Neural-network predictions for materials that may not exist (not first-principles results)

## NbScSi₂₂O₄₈ [P1]
ML-DFT-HSE06 results
estimated band gap: 5.41 eV

## Ga₄Rb₂SiTe₅Se₄ [C2/m]
ML-DFT-HSE06 results
estimated band gap: 2.12 eV

## ZnCd₂GeSe₄ [I-42m]
ML-DFT-HSE06 results
estimated band gap: 0.96 eV

## Mn(SO₄)(OH)·2H₂O [P2₁/c]
ML-DFT-HSE06 results
estimated band gap: 3.38 eV